-- ML-estimated thermal expansion coefficient of V3Fe3Si3Rh4O24 is 5.2 ppm/°C

-- ML-estimated thermal expansion coefficient of Zr3SiC2 is 7.2 ppm/°C

-- ML-estimated thermal expansion coefficient of Re0.2W0.8C is 4.1 ppm/°C

-- ML-estimated thermal expansion coefficient of CdCo7Si4O16 is 7.7 ppm/°C

-- ML-estimated thermal expansion coefficient of LiTiTaO5 [P21/c] is 7.1 ppm/°C